Learned estimates of DFT results

When Sr₂Pd₂CoF₁₂ (P1̄, No. 2) is calculated with ML-r2SCAN+U, the average electron effective mass is 11.6 m_0.
When K₁₄Dy₄O₁₃ (P2₁/c, No. 14) is calculated with ML-r²SCAN, the average electron effective mass is 0.54 m_0.
We ran ML-r2SCAN+U on PbGeF₅ (C2/c, No. 15) and found that its average electron effective mass is 1.28 m_0.
We ran ML-r2SCAN+rVV10 on K₅Rb₄Sn₂PbCl₁₅ (Fdd2, No. 43) and found that its average electron effective mass is 1.97 m_0.
When BiPaS₄ (P2/m, No. 10) is calculated with ML-r2SCAN+rVV10, the average electron effective mass is 4.8 m_0.
We ran ML-r²SCAN on Ca₁₀Bi₃AsP₁₂ (Cm, No. 8) and found that its average electron effective mass is 0.53 m_0.
We ran ML-r²SCAN on AgH₃F₄ (R3̄c, No. 167) and found that its average electron effective mass is 0.57 m_0.
We ran ML-r2SCAN+rVV10 on C6H10S (C2/c) and found that its average electron effective mass is 2.46 m_0.
When CuMgCoO₄ (Imma, No. 74) is calculated with ML-r2SCAN+U, the average electron effective mass is 1.77 m_0.
When Ag8HfGe3Se4S8 (Cm) is calculated with ML-r²SCAN, the average electron effective mass is 0.225 m_0.
We ran ML-r2SCAN+rVV10 on Cd₂GeBr₆ (P3̄1m, No. 162) and found that its average electron effective mass is 0.45 m_0.
We ran ML-r²SCAN on Ba₇Ti(BO₃)₆ (R3̄, No. 148) and found that its average electron effective mass is 21.0 m_0.
We ran ML-r2SCAN+U on MnCrVO₄ (Imma, No. 74) and found that its average electron effective mass is 4.4 m_0.
We ran ML-r²SCAN on Mg2Sc2H2O5 (Pmc21) and found that its average electron effective mass is 2.35 m_0.
We ran ML-r2SCAN+U, without spin-orbit coupling, over all directions on K₂BaMo₂O₈ (R3m, No. 160) and found that its average electron effective mass is 4.5 m_0.
We ran ML-r2SCAN+U on Li₄PbBaO₆ (C2, No. 5) and found that its average electron effective mass is 0.88 m_0.
We ran ML-r²SCAN on Ra₃In₂(HPO₃)₆ (R3̄, No. 148) and found that its average electron effective mass is 0.70 m_0.
When Ce3YS6 (R-3) is calculated with ML-r2SCAN+rVV10, the average electron effective mass is 10.4 m_0.
When KTl₂UCl₆ (Pca2₁, No. 29) is calculated with ML-r2SCAN+U+rVV10, the average electron effective mass is 1.58 m_0.
When Sr₃Al₂TeS₉ (P3̄c1, No. 165) is calculated with ML-r2SCAN+U, the average electron effective mass is 0.64 m_0.
When C₁₅H₁₀Br₂N₂O₂ (Cm, No. 8) is calculated with ML-r2SCAN+rVV10, the average electron effective mass is 6.5 m_0.
We ran ML-r²SCAN on Mg₄V₂O₉ (P3̄c1, No. 165) and found that its average electron effective mass is 5.6 m_0.
When Sr2ScInS5 (Cmc21) is calculated with ML-r²SCAN, the average electron effective mass is 0.69 m_0.
When C₁₂H₁₄N₂O₂P₄ (P2₁/c, No. 14) is calculated with ML-r2SCAN+rVV10, the average electron effective mass is 3.9 m_0.